1. half-Heusler PdSnZr, (311) face: ML-DFT-r2SCAN r²SCAN adsorption energy of H -0.77 eV
2. Ga4O8Ti [C2/m], (20-1) face: ML-RPBE sulfur adsorption energy calculated with the RPBE functional 1.04 eV
3. GeSeTa [P4/nmm], (001) face: ML-RPBE RPBE-calculated adsorption energy E_ads for OH 1.04 eV
4. S10Tb7 [Cc], (100) face: an ML model of the study of adsorption in HSE06+D4 (starting from r2SCAN's structures) HSE06+D4 adsorption energy of hydrogen -0.72 eV
5. Sc2VInN [P4/mmm], (102) surface: ML-RPBE RPBE-calculated adsorption energy E_ads for OH -2.15 eV
6. Hg3Te4Zn [P-43m], (100) face: ML-RPBE RPBE-calculated adsorption energy E_ads for CO 0.02 eV
7. ScMg2Ag [F-43m], (100) surface: an ML model of the study of adsorption in HSE06+D4 (starting from r2SCAN's structures) HSE06+D4 adsorption energy of chlorine -2.89 eV
8. La2ThO5 [R-3m], (11-20) surface: an ML model of the study of adsorption in HSE06 (starting from r2SCAN's structures) H adsorption energy (HSE06) 0.65 eV
9. PPdTi [Pnma], (210) face: an ML model of the study of adsorption in HSE06+D4 (starting from r2SCAN+rVV10's structures) HSE06+D4 adsorption energy of sulfur -1.87 eV
10. AgCu2Se4Ta [P-42m], (101) face: an ML model of the study of adsorption in HSE06+D4 (starting from r2SCAN+rVV10's structures) HSE06+D4 adsorption energy of hydrogen 0.66 eV
11. Ba3FeMoTcO9 [P4mm], (110) surface: ML-RPBE RPBE-calculated adsorption energy E_ads for OH -0.93 eV
12. Zr4Pt13Au3 [C2/m], (31-1) surface: ML-RPBE hydrogen adsorption energy calculated with the RPBE functional -0.41 eV
13. TiMnPt2 [P4/mmm], (001) surface: ML-RPBE RPBE-calculated adsorption energy E_ads for OOH 2.58 eV
14. BiCSc2 [P63/mmc], (0001) face: ML-RPBE RPBE-calculated adsorption energy E_ads for OH -2.36 eV
15. LaP [P-6m2], (10-11) surface: ML-RPBE nitrogen adsorption energy calculated with the RPBE functional -0.35 eV
16. Co7Ru9 [Pm-3m], (110) face: ML-DFT-r2SCAN r²SCAN adsorption energy of OH -0.74 eV
17. MgMnPb [Pnma], (101) face: ML-DFT-r2SCAN r²SCAN adsorption energy of OH -1.65 eV
18. Mn2MgB2 [R-3m], (10-14) surface: an ML model of the study of adsorption in HSE06+D4 (starting from r2SCAN's structures) HSE06+D4 adsorption energy of hydrogen -0.88 eV
19. Ga3Ti5Y [P63/mcm], (21-30) face: ML-BEEF-vdW, on RPBE's structures N adsorption energy (BEEF-vdW) -3.03 eV
20. In2N4PSn [Pmn21], (110) face: an ML model of the study of adsorption in HSE06 (starting from r2SCAN's structures) S adsorption energy (HSE06) -0.37 eV
21. Cd2Ga3In3Sn4 [P4/mmm], (103) face: ML-DFT-r2SCAN r²SCAN adsorption energy of C 4.11 eV
22. Cu4InMn [P4], (001) face: ML-DFT-r2SCAN r²SCAN adsorption energy of S -1.69 eV
23. Co4Ni3 [R-3m], (11-20) face: ML-DFT-r2SCAN r²SCAN adsorption energy of CO -1.88 eV
24. Nb3O14P2Sm [Ia-3d], (110) face: an ML model of the study of adsorption in HSE06+D4 (starting from r2SCAN's structures) HSE06+D4 adsorption energy of sulfur 0.46 eV
25. Ni2SnTe3 [P21], (001) face: ML-RPBE RPBE-calculated adsorption energy E_ads for CO -0.60 eV
26. AsNi2 [Cmc21], (131) face: ML-RPBE nitrogen adsorption energy calculated with the RPBE functional 0.53 eV
27. Co2InSi2 [P-3m1], (0001) face: ML-RPBE RPBE-calculated adsorption energy E_ads for OH -0.37 eV
28. SrNiAs [I41md], (110) surface: ML-DFT-r2SCAN r²SCAN adsorption energy of F -2.15 eV
29. Ru7Sc [Im-3m], (110) face: an ML model of the study of adsorption in HSE06 (starting from r2SCAN's structures) HSE06 adsorption energy of CO -2.45 eV
30. AuS2 [Pnnm], (010) face: ML-DFT-r2SCAN r²SCAN adsorption energy of CH3 1.00 eV
31. AlFeSn2 [P4/mmm], (110) face: ML-RPBE oxygen adsorption energy calculated with the RPBE functional -0.57 eV
32. HfPd4Si2 [P42/mnm], (211) face: ML-RPBE hydrogen adsorption energy calculated with the RPBE functional -0.33 eV